At the ML-DFT (r2SCAN) level, Ti6BiS (R-3m) shows a single-crystal elastic constant C12 of 86 GPa.

At the ML-r2SCAN+U level, Cr<sub>2</sub>Mg<sub>3</sub>O<sub>7</sub> (Cmc2<sub>1</sub>) shows a single-crystal elastic constant C12 of 126 GPa.